Co12FeLaP8Pr2 (space group P1, triclinic); ML-DFT (r2SCAN); vibrational free energy (200 K): 29 meV/atom
CsTeCN (space group Pnma); ML-r2SCAN+rVV10; vibrational free energy (200 K): 27 meV/atom
RuO2F2 (space group P41212); ML-DFT (r2SCAN); vibrational free energy (200 K): 57 meV/atom
Rb3VO3S (space group P21/m); ML-DFT (r2SCAN); vibrational free energy (200 K): 18 meV/atom
Cs2SmCrS4 (space group R-3m); ML-DFT (r2SCAN); vibrational free energy (200 K): 4 meV/atom
K2ZnF4 (space group P21/c); ML-DFT (r2SCAN); vibrational free energy (200 K): 16 meV/atom
CuLa4O7 (space group C2/m, monoclinic); ML-DFT (r2SCAN); vibrational free energy (200 K): 34 meV/atom
Fe2MgNiO6 (space group P-3m1, trigonal); ML-r2SCAN+U; vibrational free energy (200 K): 66 meV/atom